* AlAuSF [Cmme, #67], Au vacancy (V(Au)): ML-r²SCAN with HSE06 band edges (remark: further charges may be stable) acceptor ionization energy (0/-1) 0.13 eV
* Pd₄PtIn₅ [P4/mmm, #123]: ML-r²SCAN shear modulus G 31.4 GPa